Estimated by a model fitted to DFT

With ML-estimated HSE06, we obtain for a defect pair of a substitutional Sc impurity at the Zn site and a Fe interstitial defect (Sc_Zn–Fe_i) in ZnO (zinc oxide) (remark: shallow levels aren't counted) a transition level ε(2+/3+) measured down from the CBM of 1.77 eV.
Calculations on a defect pair of substitutional B and substitutional Ni (B_C–Ni_C) in C (carbon) in Fd-3m with ML-estimated HSE06 (remark: shallow levels aren't counted) yield a transition level ε(-/0) measured down from the CBM of 2.88 eV.
With estimated HSE06, we obtain for a defect pair of a substitutional Be impurity at the Al site and a Be interstitial defect (Be_Al–Be_i) in theta-aluminum oxide (remark: shallow levels aren't counted) a transition level ε(-/+) measured down from the CBM of 0.81 eV.
Calculations on a defect pair of a substitutional Cu impurity at the Si site and a substitutional Re impurity at the Si site (Cu_Si–Re_Si) in α-quartz silica with surrogate HSE06 (remark: shallow levels aren't counted) yield a transition level ε(+/2+) measured down from the CBM of 6.75 eV.
Calculations on a defect pair of a C interstitial defect and a vanadium interstitial defect in GaN (gallium nitride) with ML-predicted HSE06 (remark: shallow levels aren't counted) yield a transition level ε(0/+) measured down from the CBM of 0.4 eV.
Calculations on a defect pair of a substitutional Fe impurity at the Ga site and a substitutional Te impurity at the P site (Fe_Ga–Te_P) in GaP (gallium phosphide) with surrogate HSE06 (remark: shallow levels aren't counted) yield a transition level ε(0/+) measured down from the CBM of 1.88 eV.
With estimated HSE06, we obtain for a defect pair of a substitutional Na impurity at the B site and a Co interstitial defect (Na_B–Co_i) in h-boron nitride (remark: shallow levels aren't counted) a transition level ε(+/2+) measured down from the CBM of 5.33 eV.
With ML-HSE06, we obtain for a defect pair of a substitutional K impurity at the Si site and a substitutional S impurity at the N site (K_Si–S_N) in beta-silicon nitride in P63/m (remark: shallow levels aren't counted) a transition level ε(2-/-) measured down from the CBM of 3.46 eV.